Properties predicted by machine learning for real and hypothetical materials (not calculations):

Crystal  Space group  Theory  Density of states effective mass of holes [m0]
C5H5GeIBr  C2/m  ML-r2SCAN+rVV10  4
Bi4S3Se3  R3m  ML-HSE06 + spin-orbit coupling  0.8
Ba3YFeO6  R-3c  ML-r2SCAN+U  11
Mg6Ta4Ge5Pd3O32  P63/m  ML-r2SCAN+rVV10  10
BaCa7Pb4O16  P1  ML-DFT (r2SCAN)  7
NaHBrF  Cm  ML-r2SCAN+rVV10  5
KAgZrF6  P312  ML-DFT (r2SCAN)  43
FrNpBiO6  P3m1  ML-DFT (r2SCAN)  18
GdErSO2  Pm  ML-DFT (r2SCAN)  1.7
La4N2Te2S  C2/m  ML-r2SCAN+rVV10  1.2
C40H24O2  P-1  ML-r2SCAN+rVV10  6
MgLa4O7  Pmn21  ML-DFT (r2SCAN)  5
Rb2UI4Cl2  C2/m  ML-r2SCAN+U  5
ScGeTe3  C2  ML-r2SCAN+rVV10  1.0
BaSrFeS3  P-1  ML-r2SCAN+rVV10  9
HfNbSbO6  P-1  ML-DFT (r2SCAN)  2.8
CdGa2MnO6  C2/c  ML-DFT (r2SCAN)  6
TiNb4Bi4F6  P1  ML-DFT (r2SCAN)  3.1
Ba3BPO7  Cmce  ML-r2SCAN+rVV10  5
MnFe2Cu2GeO8  P-1  ML-DFT (r2SCAN)  6
Sc3SbS6  Cmc21  ML-DFT (r2SCAN)  1.6
K2GeCdF6  Fm-3m  ML-DFT (r2SCAN)  3.0
LiTl(IO3)4  F-43m  ML-r2SCAN+rVV10  12
BaCu2Sn2S2O4  R-3m  ML-DFT (r2SCAN)  7
Mn2VCl6  C2/m  ML-r2SCAN+U+rVV10  11
La4Sb2Te8Se  P21  ML-r2SCAN+rVV10  1.4
MnBiSe2Br  C2/m  ML-r2SCAN+rVV10  2.1
Sr3O2F2  C2/m  ML-r2SCAN+rVV10  11
RbLi3Ti2O6  C2/m  ML-DFT (r2SCAN)  4
KSnN  P63mc  ML-r2SCAN+rVV10  3.4
GaGd3O4Br4  Amm2  ML-r2SCAN+rVV10  3.2
Na2LuSO4(PO4)  Ibca  ML-DFT (r2SCAN)  15